Estimated by a model fitted to DFT

m-HfO2, P at a Hf site beside La on the Hf site; ML-predicted HSE06 (remark: shallow levels aren't counted); transition level above valence band (+1/0): 0.83 eV
alpha-Al2O3 (R-3c), chromium interstitial next to interstitial lithium; ML-estimated HSE06 (remark: shallow levels aren't counted); energy of the +4/+3 transition above the valence band top: 1.29 eV
hafnon, HfSiO4, complex of Sc at a Hf site and a C interstitial; surrogate HSE06 (remark: shallow levels aren't counted); 0/-1 level relative to the VBM: 3.96 eV
ZnTe (F-43m), O on Te's site next to Re on Zn's site; surrogate HSE06; binding energy for O_Te(0) + Re_Zn(0) → O_Te–Re_Zn(0): 0.3 eV
bulk 2H-WSe2, complex of the Ca-on-W substitution and the Ca-on-W substitution at nearest-neighbour separation; ML-HSE06; binding energy in the neutral charge state: 2.01 eV
m-ZrO2, first-neighbour pair formed by Nb on the Zr sublattice and Sb substituting for Zr; surrogate HSE06 (remark: shallow levels aren't counted); E(0/-1) − E_VBM: 3.99 eV
SiC, Hf_Si + V_Si complex with charge 0, 4H; ML-estimated r2SCAN; hopping barrier for long-range diffusion: 5.14 eV
wurtzite GaN, extra, interstitial O atom beside a Zn_Ga substitution; ML-predicted HSE06 (remark: shallow levels aren't counted); +1/0 level relative to the VBM: 0.27 eV
zircon (ZrSiO4), Ge at a site normally held by Si in the first coordination shell of the As-on-Zr substitution; estimated HSE06; fixed-charge binding energy for As_Zr(+1) + Ge_Si(0) → As_Zr–Ge_Si(+1): 0.26 eV
silicon, nearest-neighbour configuration of a single Cu interstitial and Li at an interstitial site; estimated HSE06 (remark: shallow levels aren't counted); +1/0 thermodynamic level below the CBM: 0.21 eV
β-Ga2O3, single K atom replacing Ga and Cu at a site normally held by Ga side by side; ML-HSE06; binding energy of the complex formed via Cu_Ga(-2) + K_Ga(-2) → Cu_Ga–K_Ga(-4): -1.09 eV
TiN, Be_N with a neighbouring V_N, rock-salt; estimated r2SCAN; energy barrier for diffusion (excluding formation): 3.67 eV
rutile (TiO2), first-neighbour pair formed by the Zn-on-Ti substitution and a single Ti vacancy; ML-estimated HSE06 (remark: shallow levels aren't counted); E(-2/-6) − E_VBM: 1.24 eV
tungstenite (WS2) (P63/mmc), Be replacing a W atom next to substitutional C on the S sublattice; ML-estimated HSE06; energy released by the reaction Be_W(-2) + C_S(-1) → Be_W–C_S(-3): -0.63 eV
zinc-blende ZnS (F-43m), Ca in place of one Zn atom next to an extra, interstitial H atom; ML-predicted HSE06; neutral binding energy: 0.2 eV
α-quartz SiO2, substitutional scandium on the silicon sublattice beside gallium at a silicon site; ML-predicted HSE06; pair binding energy for a Fermi level at the conduction band's bottom: -1.21 eV